Compound & Method & Remark & Electron barrier [eV] \\
\hline
amorphous Ho$_{0.7}$Ge$_{0.3}$O$_{1.65}$/GaN interface & ML-r2SCAN with hybrid band edges & a learned potential made the glass; this method failed a lab check; 4f levels left out & 1.4 \\
amorphous Ba$_{0.9}$In$_{0.1}$O$_{1.05}$/GaN interface & ML-r2SCAN with hybrid band edges & a learned potential made the glass; this method failed a lab check & 0.6 \\
amorphous Hf2Tb2O7 on monolayer MoTe2 & ML-r2SCAN with hybrid band edges & a learned potential made the glass; this method failed a lab check; 4f levels left out & 2.5 \\
amorphous Y$_{0.7}$Si$_{0.3}$O$_{1.41}$N$_{0.16}$/4H-SiC interface & ML-r2SCAN with hybrid band edges & a learned potential made the glass; this method failed a lab check & 0.9 \\
amorphous GeO/SiGe interface & ML-r2SCAN with hybrid band edges, after melting in r2SCAN & this method failed a lab check & 1.4 \\
amorphous LaO$_{1.09}$N$_{0.27}$/GaN interface & ML-r2SCAN with hybrid band edges & a learned potential made the glass; this method failed a lab check & 0.8 \\
amorphous B$_{0.7}$Y$_{0.3}$O$_{1.5}$/4H-SiC interface & ML-r2SCAN with hybrid band edges & a learned potential made the glass; this method failed a lab check & 2.0 \\
amorphous Si$_{0.8}$Ca$_{0.2}$O$_{1.8}$/GaN interface & ML-r2SCAN with hybrid band edges & a learned potential made the glass; this method failed a lab check & 3.6 \\
amorphous Sc$_{0.7}$Y$_{0.3}$O$_{0.91}$N$_{0.39}$/SiGe$_{3}$ interface & ML-r2SCAN with hybrid band edges & a learned potential made the glass; this method failed a lab check & 1.7 \\
amorphous Zn$_{0.9}$Sc$_{0.1}$O$_{1.05}$/GaN interface & ML-r2SCAN with hybrid band edges & a learned potential made the glass; this method failed a lab check & -0.5 \\
amorphous Ca$_{x}$Sr$_{1-x}$O (x = 0.6)/GaAs interface & ML-r2SCAN with hybrid band edges & a learned potential made the glass; this method failed a lab check & 1.3 \\
amorphous Tm$_{0.6}$Mg$_{0.4}$Te$_{0.79}$N$_{0.34}$/4H-SiC interface & ML-r2SCAN with hybrid band edges & a learned potential made the glass; this method failed a lab check; 4f levels left out & 0.1 \\
amorphous Hf$_{0.8}$Ho$_{0.2}$O$_{1.63}$N$_{0.18}$/1L WS$_{2}$ interface & ML-r2SCAN with hybrid band edges & a learned potential made the glass; this method failed a lab check; 4f levels left out & 2.2 \\
amorphous AlNdO3 on Ge & ML-r2SCAN with hybrid band edges & a learned potential made the glass; this method failed a lab check; 4f levels left out & 2.9 \\
amorphous Hf$_{0.7}$Zr$_{0.3}$O$_{1.45}$P$_{0.36}$/GaN interface & ML-r2SCAN with hybrid band edges & a learned potential made the glass; this method failed a lab check & 1.2 \\
amorphous Sr$_{0.9}$Si$_{0.1}$O$_{1.1}$/Ge interface & ML-r2SCAN with hybrid band edges & a learned potential made the glass; this method failed a lab check & 2.0 \\
amorphous Si$_{3}$N$_{4}$/1L MoS$_{2}$ interface & ML-r2SCAN with hybrid band edges & a learned potential made the glass; this method failed a lab check & 1.8 \\
amorphous Mg0.8Si0.2O1.2 on monolayer MoTe2 & ML-r2SCAN with hybrid band edges & a learned potential made the glass; this method failed a lab check & 2.6 \\
amorphous Ti$_{0.6}$Sr$_{0.4}$O$_{1.6}$/1L WSe$_{2}$ interface & ML-r2SCAN with hybrid band edges & a learned potential made the glass; this method failed a lab check & 1.8 \\
amorphous Ge$_{x}$Hf$_{1-x}$O$_{2}$ (x = 0.6)/Ge interface & ML-r2SCAN with hybrid band edges & a learned potential made the glass; this method failed a lab check & 1.9 \\
amorphous Ta$_{0.6}$Ca$_{0.4}$S$_{1.9}$/GaN interface & ML-r2SCAN with hybrid band edges & a learned potential made the glass; this method failed a lab check & 1.0 \\
amorphous Si$_{0.7}$Al$_{0.3}$O$_{1.85}$/Si interface & ML-r2SCAN with hybrid band edges & a learned potential made the glass; this method failed a lab check & 2.7 \\
amorphous Tb$_{0.6}$Mg$_{0.4}$O$_{1.3}$/GaN interface & ML-r2SCAN with hybrid band edges & a learned potential made the glass; this method failed a lab check; 4f levels left out & 1.2 \\
amorphous InPrS$_{3}$/GaN interface & ML-r2SCAN with hybrid band edges & a learned potential made the glass; this method failed a lab check; 4f levels left out & 0.5 \\